Output of a DFT surrogate for materials that may not exist:

Calculations on P-3m1 MgBr2(0001) on Pnma CaH2(001) with ML-r2SCAN+rVV10 with HSE06 band edges yield a valence band offset (MgBr2 relative to CaH2) of -2.99 eV.
Calculations on orthorhombic KO5Y3(110) surface in Pnma with ML-r2SCAN+rVV10 yield a surface energy of 1.09 J/m².
Calculations on the (210) surface of Sr3CTe in Pm-3m with ML-r2SCAN+rVV10 yield a work function of 2.51 eV.
Calculations on LiZnTiF6 in Pbca with ML-r2SCAN+U yield a formation energy from the elements of -3.23 eV per atom.
Calculations on a-Ge12Se15Si9Te64 with ML-r2SCAN with HSE06's shift (remark: a learned potential made the glass; this method failed a lab check) yield a predicted Tauc band gap of 0.75 eV.
Calculations on ScNi on 4H-SiC(000-1) with ML-r2SCAN with HSE06 band edges (remark: this method failed a lab check) yield a Schottky barrier Φn of 1.35 eV.
With ML-r2SCAN, we obtain for 6H-SiC (000-1) covered by Ag3Sn an interface energy E_int of 1.79 J/m².
With ML-RPBE, we obtain for orthorhombic Ir3NZn2(111) surface in Cmmm a ΔE_HCOO* (RPBE) of -1.01 eV.
Calculations on orthorhombic N7NaP4 in Pnma with ML-r2SCAN yield a static dielectric constant of 8.5.
Calculations on a bismuth (0001) contact to ML titanium trisulfide with ML-r2SCAN+rVV10 with HSE06 band edges (remark: this method failed a lab check) yield a Schottky barrier Φn of 0.24 eV.
With ML-r2SCAN, we obtain for Ba4SrO5 in R-3m a static dielectric constant of 41.0.
With ML-r2SCAN, we obtain for tetragonal Hg2P4SiSn(211) surface in I-4 a meta-GGA (r2SCAN) adsorption energy for *O of -0.44 eV.